Estimates from a network trained on simulations for real and hypothetical materials (not first-principles results):

Ag$_{3}$Sn(001) (Pmmn)/molybdenum disilicide (001) (I4/mmm) junction by ML-r2SCAN+rVV10 → minimum distance across the interface d$_{min}$ 2.52 angstrom